Output of a DFT surrogate:

the interface between TiNi$_3$ and AlGaAs$_2$(001) was studied in ML-r2SCAN with HSE06 band edges (remark: this method failed a lab check), where its electron barrier equals 0.91 eV.
Within ML-r2SCAN with HSE06 band edges, NiB on c-BN(110) (remark: this method failed a lab check) is found to have an electron barrier of 2.91 eV.
Within ML-r2SCAN with HSE06 band edges, Yb3Si5 on GaN(0001) (remark: this method failed a lab check) is found to have an electron barrier of 0.91 eV.
PdSn4 on β-Ga2O3(001) was studied in ML-r2SCAN with HSE06 band edges (remark: this method failed a lab check), where its electron barrier equals 0.95 eV.
Within ML-r2SCAN with HSE06 band edges, the interface between HfGa$_3$ and 6H-SiC(0001) (remark: this method failed a lab check) is found to have an electron barrier of 0.94 eV.
the interface between AuGa$_2$ and Si(110), with Sc segregation was studied in ML-r2SCAN with HSE06 band edges (remark: this method failed a lab check), where its electron barrier equals 0.50 eV.
the interface between Ti$_3$Pt and CdTe(110) was studied in ML-r2SCAN with HSE06 band edges (remark: this method failed a lab check), where its electron barrier equals -0.07 eV.
the interface between HfOs and Ge(100) was studied in ML-r2SCAN with HSE06 band edges (remark: this method failed a lab check), where its electron barrier equals 0.43 eV.
the interface between ZrW$_2$ and β-Ga$_2$O$_3$(100) was studied in ML-r2SCAN with HSE06 band edges (remark: this method failed a lab check), where its electron barrier equals 0.23 eV.
Within ML-r2SCAN with HSE06 band edges, the interface between NiGa and c-BN(110) (remark: this method failed a lab check) is found to have an electron barrier of 2.71 eV.
Within ML-r2SCAN with HSE06 band edges, LaH2 on ZnO(0001) (remark: this method failed a lab check) is found to have an electron barrier of -0.50 eV.
Within ML-r2SCAN with HSE06 band edges, Ta2Se on GaN(10-10) (remark: this method failed a lab check) is found to have an electron barrier of 0.81 eV.
Within ML-r2SCAN with HSE06 band edges, the interface between Au and SiGe(100) (remark: this method failed a lab check) is found to have an electron barrier of 0.81 eV.
CaAu5 on c-BN(110) was studied in ML-r2SCAN with HSE06 band edges (remark: this method failed a lab check), where its electron barrier equals 2.09 eV.
Within ML-r2SCAN with HSE06 band edges, the interface between Ru$_2$P and Ge(100) (remark: this method failed a lab check) is found to have an electron barrier of 0.55 eV.
the interface between Ti$_3$AlC$_2$ and diamond(100) was studied in ML-r2SCAN with HSE06 band edges (remark: this method failed a lab check), where its electron barrier equals 3.98 eV.